Surrogate-model predictions

According to ML-predicted r²SCAN+rVV10, Pm-3m MgPd(100) grown on I-42d CuAlTe2(001) (remark: this method failed a lab check: work of separation) has an interfacial work of separation of 1.91 J/m^2.